Estimates, from a fitted model

ML-estimated room-temperature resistivity [microhm-centimetres]
Al₂GeRh | 52
YbMn5 | 153
Ga₈Rh₂Se | 140
Mn₂B₂Ga | 451
PtFeGe | 245
Ba3C | 172
SnTiAs | 68
SrCo1.82Ga0.18As2 | 78
Ti0.95Mn0.05 | 72
SrGe₄ | 95
HfTl2 | 68
Ni₂InPr₂ | 56
GaNdSi₂Sb₄ | 88
Co₆Fe₇ | 6.1
Ho₂CdGe₂ | 58
AgPrSi₂ | 44.0
Ta₆Tb₉Cs₃O₁₃ | 146
TiMgHfC | 34.7
Ce₂.₇₆Pr₀.₂₄EuO₀.₈₇ | 118
Fe₂NaP₂ | 130
Sr2Ni8Ge5 | 74
PdAlEu (Pnma) | 42.3
NdGaB₂Pt₂ (I4/mmm) | 61
LuIrBi | 143
ordered Hf₀.₅Zr₀.₅Ta₀.₅Nb₀.₅N₂ | 62
MnCa₅Ge₃ (P6₃/mcm) | 183
Rh₆Hf₅ | 107
PtTa₂ | 108
Pd₂AlTi | 116
Pt₃SrSi | 39.0
Na24Ge136 | 88
Sc₃Eu (P6₃/mmc) | 108